Surrogate-model predictions

Crystal; Symmetry; System; Theory; Binding energy Eb (energy cost of separating the pair) for Cu_i^{-} + vanadium_i^{0} → (Cu_i-vanadium_i)^{-} [eV]
monoclinic HfO2; P21/c; interstitial Cu next to interstitial vanadium (V, which isn't a vacancy); ML-hybrid DFT (HSE06); 0.79